Predictions of a model fitted to DFT for known or invented materials (not first-principles results)

crystal & space group & case & functional & electron affinity [eV] \\
\hline
Na2OH6 & Fm-3m & (331) surface, from the bulk band edges & ML-r2SCAN & 0.83 \\